Properties predicted by machine learning for known or invented materials (not calculations).

ML-r²SCAN shifted to the HSE06 gap run on Cu9Cr4O18Cl2 (space group P-1) finished: birefringence at 589 nm = 0.51
ML-r²SCAN shifted to the HSE06 gap run on monoclinic Cs3Ca2BiO6 (space group C2/m) finished: birefringence at 589 nm = 0.052
ML-r²SCAN+rVV10 shifted to the HSE06 gap run on tetragonal CaMgSnS4 (space group P4122) finished: birefringence at 589 nm = 0.0248
ML-r²SCAN shifted to the HSE06 gap run on monoclinic TiV4O12 (space group C2/c) finished: birefringence at 589 nm = 0.110
ML-r²SCAN shifted to the HSE06 gap run on Mg3Zr2Mo7W3N20 (space group P-1) finished: birefringence at 589 nm = 0.89
ML-r²SCAN shifted to the HSE06 gap run on tetragonal Ca2Cu2CoO2Se2 (space group I4/mmm) finished: birefringence at 589 nm = 0.066
ML-r²SCAN+rVV10 shifted to the HSE06 gap run on Ba3Sr3Sb4S2 (space group P-62m) finished: birefringence at 589 nm = 0.93
ML-r²SCAN+rVV10 shifted to the HSE06 gap run on tetragonal CsSrSb (space group P4/nmm) finished: birefringence at 589 nm = 0.050